GaZr2Mg8 [C2/m, No. 12] by ML-r²SCAN => unscreened intraband plasma energy 3.18 eV
Mn2Rh4Si2C [P4/mmm, No. 123] by ML-r²SCAN => unscreened intraband plasma energy 2.51 eV
RhPdIr3Ga5 [P4/mmm, No. 123] by ML-r²SCAN => unscreened intraband plasma energy 5.21 eV
NdTe2S [Cmcm, No. 63] by ML-r2SCAN+rVV10 => unscreened intraband plasma energy 5.78 eV
Mo5W7 [Cmmm, No. 65] by ML-r²SCAN => unscreened intraband plasma energy 7.49 eV
Sc2Fe3Rh [P63/mmc] by ML-r²SCAN => unscreened intraband plasma energy 2.88 eV
Si5UCu6 [Cmmm, No. 65] by ML-r²SCAN => unscreened intraband plasma energy 3.49 eV
InPdCoZr [F-43m, No. 216] by ML-r²SCAN => unscreened intraband plasma energy 3.31 eV
Y3Mg3CuGe2 [P-62m] by ML-r²SCAN => unscreened intraband plasma energy 1.60 eV
Y7VGe7Pd8Au [Pm, No. 6] by ML-r²SCAN => unscreened intraband plasma energy 2.13 eV
FeAu11Sr [Fd-3m, No. 227] by ML-r²SCAN => unscreened intraband plasma energy 3.91 eV
Zn2BaAs2 [P4/nmm, No. 129] by ML-r²SCAN => unscreened intraband plasma energy 2.87 eV